Machine-learning estimates, not calculations

Q: What does ML-r²SCAN+rVV10 give for Im3̄m lithium(110) deposited on Fm3̄m cobalt(111)?
A: The work of separation per unit area is 2.14 J/m2.

Q: What does ML-r²SCAN+rVV10 give for AgMg(110) deposited on strontium molybdate (001) (scheelite type) (remark: this method failed a lab check: a work of adhesion's change between two substrates)?
A: The interface separation energy is 0.69 J/m2.

Q: What does ML-r²SCAN+rVV10 give for Fd-3m PrMg2(100) on Immm V3B4(110)?
A: The work of separation per unit area is 3.08 J/m2.

Q: What does ML-r²SCAN+rVV10 give for P3₁21 tellurium(101̄0) deposited on F4̄3m silicon carbide (110)?
A: The work of separation per unit area is 1.32 J/m2.

Task: estimate the ML-r²SCAN+rVV10 result for ruthenium(0001) deposited on niobium disilicide (0001) (C40 type) (remark: this method has passed no lab check, and failed one on pairs that react).
Answer: interface separation energy 4.84 J/m2

Q: What does ML-r²SCAN+rVV10 give for P6/mmm ThNi₂(101̄0) deposited on R3̄m yttrium oxyfluoride (0001) (remark: this method failed a lab check: work of separation)?
A: The work of separation per unit area is 0.69 J/m2.

Q: What does ML-r²SCAN+rVV10 give for Fm3̄m terbium nitride (100) deposited on Fm3̄m strontium telluride (100)?
A: The work of separation per unit area is 0.54 J/m2.

Q: What does ML-r²SCAN+rVV10 give for I4/mmm CsAuCl₃(001) deposited on Cmc2₁ potassium triselenide (010)?
A: The work of separation per unit area is 0.39 J/m2.

Q: What does ML-r²SCAN+rVV10 give for C2/m scandium disilicate (010) deposited on Fm3̄m cesium hydride (110)?
A: The work of separation per unit area is 1.31 J/m2.

Q: What does ML-r²SCAN+rVV10 give for Cmcm barium zinc oxysulfide (110) deposited on Fm3̄m hafnium oxide (110)?
A: The work of separation per unit area is 1.55 J/m2.

Task: estimate the ML-r²SCAN+rVV10 result for Pm-3m NdCd(100) on R3m NiS(11-20).
Answer: work of separation per unit area 3.89 J/m2

Q: What does ML-r²SCAN+rVV10 give for Fm3̄m aluminum(100) deposited on Pm3̄m HfIr₃(100)?
A: The work of separation per unit area is 6.78 J/m2.

Task: estimate the ML-r²SCAN+rVV10 result for Im-3m Fe(110) on P-43m Cu3NbS4(110) (remark: this method failed a lab check: work of separation).
Answer: work of separation per unit area 1.37 J/m2

Q: What does ML-r²SCAN+rVV10 give for P4/mcc niobium tetratelluride (100) deposited on Im3̄m tungsten(100)?
A: The work of separation per unit area is 2.68 J/m2.

Task: estimate the ML-r²SCAN+rVV10 result for antimony(0001) deposited on titanium dioxide (001) (brookite structure) (remark: this method failed a lab check: a work of adhesion's change between two substrates).
Answer: interface separation energy 0.28 J/m2

Q: What does ML-r²SCAN+rVV10 give for P6̄2m SrAs(101̄0) deposited on Fddd silver selenate (011)?
A: The work of separation per unit area is 1.73 J/m2.

Task: estimate the ML-r²SCAN+rVV10 result for iridium(001) deposited on CoO-terminated PtCoO₂(011̄1) (delafossite type) (remark: this method has passed no lab check, and failed one on pairs that react).
Answer: interface separation energy 3.07 J/m2

Q: What does ML-r²SCAN+rVV10 give for P63/mmc MoSe2(0001) on P-3m1 CaCd2As2(0001)?
A: The work of separation per unit area is 0.43 J/m2.

Q: What does ML-r²SCAN+rVV10 give for P4/mmm CuAu(001) deposited on I4/mmm barium orthoplumbate (001) (remark: this method failed a lab check: work of separation)?
A: The work of separation per unit area is 1.56 J/m2.

Task: estimate the ML-r²SCAN+rVV10 result for calcium(001) deposited on ditungsten carbide (101) (ζ-Fe2N type) (remark: this method has passed no lab check, and failed one on pairs that react).
Answer: interface separation energy 2.34 J/m2

Task: estimate the ML-r²SCAN+rVV10 result for Pm3̄m TbZn(100) deposited on R3̄m RbDyO₂(0001) (remark: this method failed a lab check: work of separation).
Answer: work of separation per unit area 0.66 J/m2

Task: estimate the ML-r²SCAN+rVV10 result for P6₃/mmc nickel arsenide (101̄0) deposited on P4₂/mnm tin dioxide (101) (remark: this method failed a lab check: work of separation).
Answer: work of separation per unit area 0.96 J/m2

Q: What does ML-r²SCAN+rVV10 give for P6₃/mcm Y₅Ge₃(0001) deposited on Im3̄m lithium(110)?
A: The work of separation per unit area is 1.41 J/m2.

Task: estimate the ML-r²SCAN+rVV10 result for Pm-3m YbIn(100) on I41/amd TiO2(112) (remark: this method failed a lab check: work of separation).
Answer: work of separation per unit area 2.09 J/m2